Surrogate-model predictions

Formula	Symmetry	Case	Theory	Remark	Transition level below conduction band (+4/+3) [eV]
monoclinic HfO2	P21/c	interstitial Fe next to interstitial O	ML-HSE06	shallow levels aren't counted	5.03